Neural-network predictions for real and hypothetical materials.

Calculations on amorphous Ge₀.₁₅Si₀.₂Sb₀.₂₄Te₀.₄₁ with ML-r2SCAN+rVV10 (remark: a learned potential made the glass) yield a material density of 5.11 g/cm³. Calculations on AlCr2N3 [P-3m1] with ML-r2SCAN and r2SCAN+rVV10 yield a static k value of 18.8. With ML-r²SCAN, we obtain for the neutral aluminum vacancy in Sc₂AgAl [Fm-3m, No. 225] (Al-rich) an E_form of 2.40 eV. Calculations on Rb4NiSe4 [I-42m] with ML-HSE06 yield an estimated VBM–CBM gap of 1.26 eV. Calculations on Cs₂LiCrF₆ [R-3m, No. 166] with ML-r2SCAN+U and HSE06 yield a static k value of 7.0. With ML-r²SCAN, we obtain for the neutral indium vacancy in Mn₂CoInN [P4/mmm, No. 123] (In-rich) an E_form of 1.21 eV. Calculations on amorphous Si97La3 oxide with ML-HSE06 (remark: a learned potential made the glass) yield an estimated gap with tail states of 6.26 eV. With ML-r2SCAN+rVV10, we obtain for La2TaNbO8 [I41/amd] a heat of formation of -3.47 eV per atom. Calculations on a chromium-on-zinc substitution in ZnGaPS [Pmn2₁, No. 31] with an ML model of the study of a defect (r2SCAN, against HSE06's band edges, with one trapped carrier's self-interaction removed) (remark: further charges may be stable) yield a ΔH_f of the defect at E_F = E_VBM + E_g/2 in its most favorable growth limit of 1.02 eV. Calculations on the (10-10) surface of Y3NiSiO7 [P63] with ML-r²SCAN yield a surface energy per unit area of 1.22 J m-2. Calculations on the (110) surface of AlGeSbO6 [P42nm] (from the bulk band edges) with ML-r²SCAN yield an ionization potential of 8.45 eV. Calculations on the AgHgPS₄ (110) surface [I-4, No. 82] with ML-r²SCAN yield a surface energy per unit area of 0.27 J m-2. With ML-r²SCAN, we obtain for Sc₂B [R-3m, No. 166] an electron-phonon resistivity at 300 K of 41.6 micro-ohm cm. Calculations on BaY₂Ga₂TiO₉ [Cmmm, No. 65] with ML-r²SCAN yield a heat of formation of -3.11 eV per atom. Calculations on amorphous Lu70Co30 oxynitride with 50% N with ML-r²SCAN (remark: a learned potential made the glass) yield a static dielectric constant ε_0 of 18.6. Calculations on the 1L-SnSe₂/Rh(110) interface with ML-r2SCAN+rVV10 with HSE06 band edges (remark: this method failed a lab check) yield an n-type barrier height of 0.26 eV. With ML-r²SCAN, we obtain for the LaS₃ (10-17) surface [R-3m, No. 166] a surface energy per unit area of 0.26 J m-2. With ML-r2SCAN+rVV10, we obtain for the 1L-h-BN/As(0001) interface an ideal work of separation (unrelaxed) of 0.24 J m-2. Calculations on NbPdSi [Pnma, No. 62] with ML-r²SCAN yield an electron-phonon resistivity at 300 K of 77 micro-ohm cm. Calculations on amorphous Si27Ge19Se34S20 with ML-r2SCAN+D3 (remark: a learned potential made the glass) yield a ΔE_f of -0.28 eV per atom. With ML-r²SCAN, we obtain for the Ti₂Ta₃W₂ (112) surface [C2/m, No. 12] a vacuum work function of 4.69 eV. Calculations on LaNi6Sn2B10 [R-3m] with ML-r2SCAN+rVV10, from the Fermi surface yield a directionally averaged Drude plasma energy of 2.94 eV. With ML-HSE06, we obtain for the (100) surface of LaBO2Se [Cmc21] (from the bulk band edges) an ionization potential of 5.27 eV. With ML-r2SCAN with hybrid band edges, we obtain for the Ge/amorphous HfSiO₄ interface (remark: a learned potential made the glass; this method failed a lab check) a conduction-edge offset (HfSiO₄ relative to Ge) of 3.48 eV. Calculations on amorphous Zr37Si37Y26 oxide with ML-r2SCAN with HSE06's shift (remark: a learned potential made the glass; this method failed a lab check) yield an estimated optical band gap (Tauc) of 5.56 eV. Calculations on the junction between InAsP (25% P) and AlAsSb (75% Sb), coherently strained to (001)-oriented InP with ML-HSE06 + SOC (remark: this method failed a lab check) yield a CBM of AlAs₀.₂₅Sb₀.₇₅ relative to InAs₀.₇₅P₀.₂₅ of 0.95 eV. With ML-r2SCAN+rVV10, we obtain for amorphous Y–Si (20 at.% Y and 80 at.% Si, density 2.607 g/cm³) (remark: a learned potential made the glass) a Young's modulus of 113 GPa. With ML-r2SCAN+rVV10, we obtain for a stack of two Nb₂CSe₂ monolayers (remark: this method failed a lab check) a work of separation W_sep of 0.386 J m-2. Calculations on the Cs₂Na (0001) surface [P-3m1, No. 164] with ML-r²SCAN yield a vacuum work function of 2.01 eV. Calculations on BaLaIrH₆Te [P2/m, No. 10] with ML-r²SCAN yield an electronic part of the relative permittivity (ε_el) of 6.11. Calculations on Rb3LaAs2O6 [P-3m1] with ML-r²SCAN yield a r2SCAN high-frequency relative permittivity of 3.06. With ML-r²SCAN, we obtain for Cu₃In [P6₃/mmc, No. 194] an estimated VBM–CBM gap of 0.00 eV.